glassy Si₀.₈₈Sr₀.₁₂O₁.₈₈ | ML-r2SCAN+rVV10 (remark: a learned potential made the glass) | ρ: 2.55 g/cc